Formula & Symmetry & Method & Estimated minimum direct energy gap [eV] \\
\hline
Zn$_{2}$Cu$_{3}$S$_{2}$O$_{3}$ & C2/m & ML-GW (G₀W₀@r2SCAN) & 0.9 \\
Cs5BiHfO3 & P-1 & ML-r2SCAN+D4 & 1.3 \\
EuGeTaO$_{6}$ & P312 & ML-HSE06 & 3.2 \\
Zn$_{2}$Rh$_{3}$AuS$_{8}$O$_{32}$ & Pca2$_{1}$ & ML-HSE06 & 2.3 \\
BaSr$_{7}$CaW$_{3}$O$_{18}$ & Imm2 & ML-r2SCAN & 3.5 \\
RbTiOP & Pbca & ML-r2SCAN & 1.5 \\
LaSb$_{3}$Se$_{6}$ & R3m & ML-HSE06 & 0.9 \\
PbSc2Si2Se8 & Cc & ML-HSE06 & 2.6 \\
KTl(SeAg)$_{2}$ & I4/m & ML-HSE06 & 1.5 \\
BaHBr3 & P21/c & ML-HSE06 & 5.6 \\
Ca$_{12}$SrO$_{6}$(O$_{2}$)$_{7}$ & I4/mmm & ML-HSE06 & 4.7 \\
Fe$_{3}$Mn$_{3}$O$_{4}$(BO$_{3}$)$_{2}$ & P1 & ML-HSE06 & 1.7 \\
Ca$_{3}$PuSc$_{2}$In$_{9}$O$_{24}$ & C2 & ML-r2SCAN+U & 1.4 \\
Rb$_{2}$TlPO$_{3}$ & P2$_{1}$3 & ML-r2SCAN & 3.1 \\
Ca$_{2}$Si$_{5}$Pt$_{3}$S$_{5}$ & I4$_{1}$/amd & ML-r2SCAN+rVV10 & 0.9 \\
K$_{4}$ZnPtS$_{4}$ & Pccm & ML-HSE06 & 2.5 \\
NaAgCO3 & Ibca & ML-HSE06 & 3.6 \\
C$_{5}$H$_{8}$O$_{3}$W$_{2}$ & P2$_{1}$/c & ML-r2SCAN+rVV10 & 2.5 \\
Ca2CdAs2 & Cmc21 & ML-HSE06+D3 & 1.6 \\
LaAg$_{3}$P$_{2}$S$_{8}$ & C2/c & ML-r2SCAN & 2.4 \\
Ac$_{2}$SnI$_{2}$ & R$\bar{3}$m & ML-HSE06 & 0.9 \\
Fr$_{4}$Rb$_{4}$Y$_{2}$GeF$_{18}$ & Fm$\bar{3}$m & ML-HSE06 & 7.4 \\
Mn$_{2}$Fe$_{3}$Sb(AsO$_{4}$)$_{6}$ & R3 & ML-HSE06 & 3.4 \\
C$_{12}$H$_{22}$BaO$_{6}$ & P$\bar{1}$ & ML-HSE06 & 6.7 \\